Compound & Theory & Remark & Effective work of adhesion min(W$_{sep}$, 2γ_metal) [J/m²] \\
\hline
Mo-ended CuAl2-structured Mo$_2$B(001)–Ni(001) interface & ML-r²SCAN+rVV10 & this method failed a lab check & 5.4 \\
Al3Sc(111) on ZrO2(−111) (baddeleyite structure) & ML-r²SCAN+rVV10 & this method failed a lab check & 1.24 \\
GeO$_2$(0001) (quartz type)–Pb(111) interface & ML-r²SCAN+rVV10 & this method failed a lab check & 0.305 \\
B-type pentoxide-structured Nb$_2$O$_5$(110)–Ta(110) interface & ML-r²SCAN+rVV10 & this method failed a lab check & 2.57 \\
rock salt-structured KCl(110)–Tl(0001) interface & ML-r²SCAN+rVV10 & this method failed a lab check & 0.287 \\
sinoite-structured Si$_2$N$_2$O(010)–Hf(0001) interface & ML-r²SCAN+rVV10 & this method failed a lab check & 3.25 \\
Mo-ended A15-structured Mo$_3$Si(110)–Cr(110) interface & ML-r²SCAN+rVV10 & this method failed a lab check & 4.42 \\
C(0001) (graphite type)–Ir(111) interface & ML-r²SCAN+rVV10 & this method failed a lab check & 0.55 \\
Ca(001) on YVO4(110) (zircon structure) & ML-r²SCAN+rVV10 & this method failed a lab check & 1.02 \\
GeO$_2$(101) (rutile type)–CuPd(110) interface & ML-r²SCAN+rVV10 & this method failed a lab check & 1.51 \\
thortveitite-structured Y$_2$Si$_2$O$_7$(111)–Al(111) interface & ML-r²SCAN+rVV10 & this method failed a lab check & 0.79 \\
Pd(001) on V-ended VB2(0001) (aluminium diboride structure) & ML-r²SCAN+rVV10 & this method failed a lab check & 4.13 \\
TiAl-ended antiperovskite-structured Ti$_3$AlC(001)–Pb(001) interface & ML-r²SCAN+rVV10 & this method failed a lab check & 0.93 \\
rutile-structured ZnF$_2$(110)–Au(111) interface & ML-r²SCAN+rVV10 & this method failed a lab check & 0.51 \\
Pt-ended delafossite-structured PtCoO$_2$(0001)–Ba(110) interface & ML-r²SCAN+rVV10 & this method failed a lab check & 0.85 \\
fluorite-structured CdF$_2$(111)–Os(0001) interface & ML-r²SCAN+rVV10 & this method failed a lab check & 0.95 \\